Values estimated by a neural network for real and hypothetical materials.

ordered Al0.6Ga0.4Ag5Ge2 [P3, No. 143] | ML-DFT (r2SCAN) | bulk modulus 87 GPa
Cs5SnP3 [P21/c] | ML-r2SCAN+rVV10 | predicted band gap 1.16 eV